BiGdSr [I4/mmm] by ML-DFT (r2SCAN) -> first (lowest) plasmon energy 12.0 eV
Al₇IrMg₂RhY₁₀ [P4mm] by ML-DFT (r2SCAN) -> first (lowest) plasmon energy 13.2 eV